Predictions of a model fitted to DFT for known or invented materials (not simulated directly):

[ML-r2SCAN+rVV10] amorphous Sn38In29Ga23Zn10 oxide (remark: a learned potential made the glass): Young modulus = 118 GPa
[ML-HSE06] Ge0.41Te0.11Se0.48 glass (remark: a learned potential made the glass): predicted E_gap (excl. tail states) = 1.8 eV
[ML-r2SCAN+rVV10] orthorhombic PdLa4Te3 (#65): modulus of rigidity = 25 GPa
[ML-r²SCAN] tetragonal Ga2Zn6Na3BTe12 (#119), neutral zinc monovacancy (V(Zn)), Zn-rich: energy of formation = 1.9 eV
[ML-r2SCAN+rVV10] Zr0.85Bi0.07Ti0.08O1.96 glass (remark: a learned potential made the glass): formation energy per atom = -3.5 eV/atom
[ML-r2SCAN+rVV10 with HSE06 band edges] Al(100) on Cu2WS4(001) (remark: this method failed a lab check): Schottky barrier height for electrons = 0.5 eV
[ML-r2SCAN with HSE06 band edges] Ti2Ga/O-terminated diamond(001) interface (remark: this method failed a lab check): Schottky barrier height for electrons = 2.8 eV
[ML-r2SCAN+rVV10 with HSE06 band edges] Cmcm DyCl3(001) on P-3m1 CaCd2P2(0001) (remark: 4f levels left out): valence-band edge of DyCl3 above that of CaCd2P2 = -4.4 eV
[ML-r²SCAN] Er2SiO5 (R-3c): static relative permittivity = 11
[ML-r²SCAN] cubic Mg6SiO8 (#225), neutral silicon monovacancy (V(Si)), Si-rich: energy of formation = 14.7 eV
[ML-r²SCAN] rhombohedral BWN3 (#161): r2SCAN high-frequency relative permittivity = 11
[an ML model of a dielectric-dependent hybrid + spin-orbit coupling] interface of SrGeO3 with LaGa0.25Sc0.75O3, (001) orientation, at the in-plane lattice constant of SrHf0.25Ti0.75O3 (remark: this method failed a lab check): conduction-band edge of LaGa0.25Sc0.75O3 above that of SrGeO3 = 3.9 eV
[ML-r2SCAN+rVV10] orthorhombic MnGdRbS3 (#63), evaluated at temperature T = 300 K: lattice thermal conductivity κl in the absence of isotopic disorder = 2.0 W/mK
[ML-r2SCAN+rVV10] orthorhombic GaCa3Sb3 (#71): enthalpy of formation = -0.9 eV/atom
[ML-G0W0 with spin-orbit coupling] Cd2(PO4)(OH) (P-1): predicted bandgap = 5.0 eV
[ML-HSE06] Ra2LuNpO6 (Fm-3m): predicted bandgap = 3.1 eV
[ML-r2SCAN+rVV10] tetragonal Nb7Hf8AsS8 (#129): orientation-averaged linear expansion coefficient α(300 K) = 8 ×10⁻⁶ K⁻¹
[ML-r²SCAN] tetragonal In3Mg2Y (#123): enthalpy of formation = -0.4 eV/atom
[ML-r²SCAN] cubic BeSe (#216): static relative permittivity = 7
[ML-r2SCAN with hybrid band edges] Zr0.8Ga0.2O1.9/InAlAs2 (remark: a learned potential made the glass; this method failed a lab check): conduction-band edge of Zr0.8Ga0.2O1.9 above that of InAlAs2 = 1.3 eV
[ML-HSE06] (0 0 1) monoclinic MnMgF4 surface (#10), from the bulk band edges: ionization potential (IP) = 7.9 eV
[ML-r2SCAN+rVV10, quasi-harmonic to first order] tetragonal Ga2AgPS2 (#119): average linear CTE at 300 K (r2SCAN) = 5 ×10⁻⁶ K⁻¹
[ML-r²SCAN] tetragonal Mo4Sc5 (#139): modulus of rigidity = 41 GPa
[ML-r2SCAN+rVV10] (10-14) rhombohedral ZrBeN2 surface (#166): ionization potential (IP) = 4.5 eV